Estimated by a model fitted to DFT

compound, space group, case, functional, remark, result
beta-Ga2O3, -, Hf(Ga)–Mo(Ga), ML-estimated HSE06, -, binding energy of the complex for Hf(Ga)• + Mo(Ga)•• → (Hf(Ga)-Mo(Ga))••• (isolated defects minus complex) -0.69 eV
zinc-blende ZnSe, F-43m, "interstitial titanium diffusion, q=0", surrogate r²SCAN, -, migration barrier 1.13 eV
baddeleyite-type HfO2, -, Be(i)–F(i), surrogate HSE06, -, binding energy of the complex for Be(i)× + F(i)′ → (Be(i)-F(i))′ (isolated defects minus complex) 0.34 eV
bixbyite Y2O3, -, Ga(Y)–Sb(Y), ML-HSE06, shallow levels aren't counted, (2−/3−) CTL above the VBM 5.37 eV
zinc-blende BN, F-43m, "vacancy-assisted diffusion of substitutional yttrium on boron sites, q=-3", surrogate HSE06, -, migration barrier 3.72 eV
4H-SiC, P63mc, P on Si's site next to Y on Si's site, estimated HSE06, -, binding energy of the complex for P(Si)• + Y(Si)′ → (P(Si)-Y(Si))× (isolated defects minus complex) 0.6 eV
diamond-cubic Ge, Fd-3m, Ru on Ge's site next to interstitial Cl, ML-estimated HSE06, -, binding energy of the complex for neutral defects (isolated defects minus complex) 1.03 eV
zircon-type HfSiO4, -, S(O)–V(Hf), estimated HSE06, shallow levels aren't counted, (2+/0) CTL below the CBM 5.02 eV
wurtzite GaN, P6_3mc, "interstitial zirconium diffusion, q=0", ML-r²SCAN, -, migration barrier 1.66 eV
sinoite (Si2N2O), -, Be(Si)–C(O), ML-estimated HSE06, shallow levels aren't counted, (−/2−) CTL below the CBM 2.97 eV
cubic CaF2, -, V(Ca)–Cu(i), ML-predicted HSE06, shallow levels aren't counted, (+/0) CTL above the VBM 1.73 eV
sapphire (Al2O3), -, N(O)–Na(i), ML-HSE06, shallow levels aren't counted, (4+/2+) CTL above the VBM 0.63 eV